Estimates, from a fitted model

# ML-estimated Young's modulus [GPa]; ML-estimated thermal conductivity [W/mK]; ML-estimated Debye temperature [K]
Sm3As8S5 = 90 1.66 286
Zn126Ni13 = 121 60 326
Hf0.73Y0.27O1.971 = 237 2.72 466
Ce6MnSi10Ni3Ru2 = 153 2.20 339
PdCuBi = 78 20.4 192
TiIrP = 279 8.1 404
Cu11S = 126 52 307
TiC0.9408Ru0.0392 = 450 33.4 887
TmNiSi = 171 15.3 338
Cr13Hg126 = 20.2 10.3 81.1
Fe2MnSi0.67Al0.33 = 305 11.4 547
MgZrNi2Sb2 = 139 3.43 343
RhCe3 = 32.8 1.26 130
B2Pt = 242 40.7 404
Zr3Si2Sn2 = 182 14.9 379
MgB1.72C0.28 = 260 47.4 984